Estimates, from a fitted model

Columns: ML-estimated electronic dielectric constant; ML-estimated enthalpy of formation from the elements [eV/atom]; ML-estimated average atomic volume [Å³]
Al₀.₅₈In₀.₄₂N: 4.9, -1.0, 12.24
Nd₃SiSe₂N₃: 6.8, -1.8, 19.04
Ge₃(YO₃)₄: 3.3, -3.1, 13.75
CdFe2S4: 7.8, -0.60, 20.8
In2FeTe4: 10, -0.33, 32.1
Sn₀.₉₀₃₈Ge₀.₀₇₈₆Te: 44, -0.30, 31.4
Ag₂Br₅Tb: 4.1, -1.4, 28.3
In₃AuS₆ (No. 2): 7.3, -0.54, 23.0